Machine-learned estimates follow: all values approximate what the named method would give, and none is a calculation or measurement. Some random noise has been added.

Using ML-HSE06, we find that the pairing energy (isolated neutral defects minus neutral pair, positive if bound) for Nb at a site normally held by Si immediately neighbouring the Zr_i defect in silicon is 1.81 eV.
The ML-HSE06 data give the pairing energy (isolated neutral defects minus neutral pair, positive if bound) for the first-neighbour pair formed by a single Ni atom replacing Si and one S atom in an interstitial position in SiGe, ordered as zinc blende (the real alloy is random) as about 1.1 eV.
If ML-HSE06 is used for the nearest-neighbour configuration of the N-on-Si substitution and Zr on the Si sublattice in SiGe, the resulting pair dissociation energy (energy needed to split the neutral pair into isolated neutral defects) is about 0.53 eV.
What does ML-HSE06 give for the interstitial trapping energy (energy before capture minus energy after, neutral charge states throughout) of a monovacancy with three C substituted in its first shell in Ge after capturing the vanadium interstitial? 5.26 eV.
Based on ML-HSE06, the total cluster binding energy for the dopant-decorated vacancy BAs2V in Ge (remark: all defects neutral) is estimated at 3.0 eV.
The ML-HSE06 functional places the pair binding energy (neutral charge states, negative if unbound) for the first-neighbour pair formed by substitutional Co and one Hf atom in place of a host Ge atom in germanium at about 1.30 eV.
Based on ML-HSE06, the neutral-pair binding energy for SiGe, ordered as zinc blende (the real alloy is random) with Zr substituting for Si sitting right next to one Al atom in place of a host Ge atom is estimated at 0.0 eV.
The short answer is that the ML-HSE06 sequential binding energy (energy with which the preformed neutral cluster holds one further neutral interstitial) for a cluster of three In substituted next to a vacancy in silicon after capturing a single Ta interstitial is 1.4 eV.
The total complex binding energy (summed formation energies of the neutral constituents minus that of the neutral cluster) obtained with ML-HSE06 for a vacant site bordered by two As and one Si in substitutional positions in Ge (Fd-3m) is 2.9 eV.
According to ML-HSE06, the binding energy (neutral pair relative to its separate neutral parts, positive if bound) for an interstitial H atom and the Mn-on-Si substitution side by side in SiGe (F-43m) equals about 2.12 eV.
The neutral-interstitial binding energy obtained with ML-HSE06 for interstitial Na held at a monovacancy with one In substituted in its first shell in germanium is 1.6 eV.
According to ML-HSE06, the pair binding energy (neutral charge states, negative if unbound) for an extra Ta atom between lattice sites immediately neighbouring an interstitial Mo atom in Ge (Fd-3m) equals 1.19 eV.
